Values estimated by a neural network for materials that may not exist:

ML-DFT (r2SCAN) run on tetragonal MgPd5 (space group P4/mmm) finished: hydrostatic bulk modulus = 155 GPa
ML-DFT (r2SCAN) run on orthorhombic CrMoCoGe (space group Imm2) finished: hydrostatic bulk modulus = 184 GPa